Estimates, from a fitted model

For each compound: ML-estimated volume per atom [Å³]; ML-estimated bulk modulus K [GPa]; ML-estimated melting point [K]
Ca9Zn3.8Mg0.2Bi9 [Pbam]: 29.4, 41, 1227
Fe4CoAs2Si: 12.26, 160, 1303
MnH4IO6: 10.63, 34, 639
Gd3GaS3O3: 17.34, 110, 1808
SrNbPO2: 15.98, 110, 1860
ZnMoPbNCl9: 26.3, 16, 479
KCdPS4: 25.4, 22, 971
Cs2C2S7: 27.1, 11, 563
CoTe2Br: 25.2, 36, 894
LaHgO3 [Pnma]: 15.60, 100, 1484
Sr2CuSO6: 12.89, 80, 1481
Nb5In3: 19.12, 140, 1740
PrRhSn: 22.1, 100, 1736
MoH10C2S4N2 [P212121]: 12.36, 12, 544
Yb7O3: 22.6, 55, 1591
HoMn: 21.8, 57, 1368